formula  symmetry  case  theory  remark  transition level above valence band (+1/0) [eV]
As1 Cu1 Ga2 Se2  I-4m2  H interstitial (H_i)  ML-hybrid DFT (HSE06)  further charges may be stable  0.83
indium(III) arsenide  F-43m  Zr atom occupying an In lattice site (ZrIn)  ML-DD-RSH-CAM  further charges may be stable  0.47
Ag1 In4 N8 Na1 P2  Pmn21  S atom occupying a N lattice site (SN)  ML-hybrid DFT (HSE06)  further charges may be stable  1.87
P1 S4 V1  Fmmm  P-on-S antisite defect (P_S)  ML-r²SCAN+rVV10 with HSE06 band edges  further charges may be stable  0.51
ZnTiO3  R-3  Mn on Zn's site  ML-DD-RSH-CAM  further charges may be stable  2.85
Cu2CdSnSe3S  Cm  interstitial H  ML-hybrid DFT (HSE06)  further charges may be stable  0.73
Ca3 Mg2 O15 S2 Sr6  P1  Au atom occupying a Ca lattice site (AuCa)  ML-r²SCAN with HSE06 band edges  further charges may be stable  1.45
potassium cerium uranium sulfide K2Ce2US6  C2/m  U monovacancy (VU)  ML-DD-RSH-CAM  further charges may be stable  1.35
rubidium potassium arsenide RbK2As  Fm-3m  K self-interstitial (K_i)  ML-r²SCAN+rVV10 with HSE06 band edges  further charges may be stable  1.64
Ga2 Ge1 S1  I-42d  Ge-on-Ga antisite defect (GeGa)  ML-hybrid DFT (HSE06)  further charges may be stable  1.39
Ge1 N6 Sr7  Pbcn  Sm atom occupying a Sr lattice site (SmSr)  ML-r²SCAN with HSE06 band edges  further charges may be stable; 4f levels left out  2.17
MgGeAs2  I-42d  As on Ge's site  ML-DD-RSH-CAM  further charges may be stable  1.28
strontium gallium tantalate  I4/m  W atom occupying a Ta lattice site (WTa)  ML-r²SCAN with HSE06 band edges  further charges may be stable  3.92
praseodymium copper sulfide PrCuS2  P21/c  C atom occupying a S lattice site (CS)  ML-hybrid DFT (HSE06)  further charges may be stable; 4f levels left out  0.45
Cu1 La1 S1 Te1  P21/c  vanadium atom occupying a Cu lattice site  ML-hybrid DFT (HSE06)  further charges may be stable  0.85
boron arsenide  F-43m  As monovacancy (VAs)  ML-r²SCAN with HSE06 band edges  further charges may be stable  0.44